Rough figures, taken from calculations and perturbed at random.

Approximate HSE06 predicts the impurity energy at the interface relative to the Ge interior for beryllium occupying Ge or Si lattice sites at the interface of germanium on (111)-oriented silicon (1.95×10¹⁴ cm⁻²) to be about 0.16 eV.
In the approximate r2SCAN description of the In0.25Ga0.75As/GaAs(001) heterojunction with an interfacial S_As defect (1.56×10¹⁴ cm⁻²), the interface segregation energy with respect to a bulk-like site in GaAs is about -0.2 eV.
[approximate r2SCAN] The interface segregation energy with respect to a bulk-like site in GaAs for Al- or Ga-site B at the AlAs-on-GaAs(001) interface (0.78×10¹⁴ cm⁻²) is -0.07 eV.
Turning to tin occupying Ge or Si lattice sites at the interface of germanium on (111)-oriented silicon (0.65×10¹⁴ cm⁻²), the approximate r2SCAN impurity energy at the interface relative to the Ge interior amounts to -0.17 eV.
Within the approximate r2SCAN approximation, the interface segregation energy with respect to a bulk-like site in In0.5Al0.5P for O in place of P at the interface of In0.5Al0.5P on In0.5Ga0.5P(001) (1.55×10¹⁴ per cm²) takes the value 0.0 eV.
Within the approximate HSE06 approximation, the impurity energy at the interface relative to the Si interior for antimony occupying Ge or Si lattice sites at the interface of germanium on (111)-oriented silicon (1.95×10¹⁴ cm⁻²) takes the value 0.02 eV.
Q: What is the approximate r2SCAN interface segregation energy with respect to a bulk-like site in GaAs for interstitial O at the GaAs/Ge(001) interface (1.55×10¹⁴ cm⁻²) (remark: a nearly equal site gives another shift)? A: -0.55 eV.
What does approximate HSE06 give for the impurity energy at the interface relative to the Ge interior of the Cu interstitial at the interface between the Ge layer and the underlying Si0.25Ge0.75(001) (1.59×10¹⁴ cm⁻²) (remark: another sort of site lies lower; the alloy is an ordered stand-in)? -0.1 eV.
We consider carbon occupying Ge or Si lattice sites at the interface of germanium on (110)-oriented silicon (1.59×10¹⁴ cm⁻²), for which the approximate HSE06 impurity energy at the interface relative to the Ge interior is about -0.2 eV.
Density functional theory with approximate HSE06 puts the interface segregation energy with respect to a bulk-like site in Si0.5Ge0.5 for Li as an interstitial at the interface of Si0.5Ge0.5 on Si(001) (1.69×10¹⁴ per cm²) (remark: the alloy is an ordered stand-in) at 0.0 eV.
